Estimates, from a fitted model

For each compound: ML-estimated volume per atom [Å³]; ML-estimated highest phonon frequency [THz]
PH4WCl6: 19.2, 59.2
NiBe2Sc2Se6 (nickel beryllium scandium selenide): 19.8, 15.3
Ca2BIN2: 21, 52.1
Nb2CrS5 (niobium chromium sulfide): 17.5, 12.6
PtS2O6F2: 14.4, 38.7
B2As3Pb6F27: 14.9, 25.0
Ca8Nb3As4I3O30: 14.5, 27.4
NaSrSiHO4: 12.1, 55.0
Ca2SmAsW2O12: 12.8, 27.7
intermetallic Ti3Bi [Pm-3n]: 18.7, 8.44
Zr2Te4F2O11 [P-1]: 15.2, 25.0
Cs2TaI6: 43, 5.15
Sr3Bi2TeO9: 15.2, 20.5
K9Tm2Cr2Ga3O15: 15.5, 21.0
Sr2As3HO9: 13.8, 43.2
YMg2PbO6 (yttrium magnesium lead oxide): 12.0, 19.1
AgPrC2O2Cl2F6: 16.6, 49.5
K2Er2B2TeO10 [P21/c]: 12.9, 36.9
intermetallic SrCo5 [R-3m]: 14.9, 8.54
intermetallic Mn2.51Pt1.49: 14.8, 7.26
Na2Al2Sb2O7: 15.0, 25.0
ErAgTe0.3Se1.7: 25, 6.14
Ba2Dy0.3Er0.7NbCe0.018O6.04: 15.0, 24.3
Ca5K2O8: 14.6, 16.4
CaP4Cu6Cl6: 19.3, 12.2
MgH4Ba5N2O5: 16.1, 68.0
GePb4Br4O4: 23, 19.5
SnTe2 (tin telluride): 31, 5.20
Ta2.7Si3Nb2.3: 15.8, 13.7
Sr3InCuO6 (strontium indium copper oxide): 14.2, 18.5
Be3P2 (beryllium phosphide): 12.8, 20.3
intermetallic EuPbIn: 30, 4.23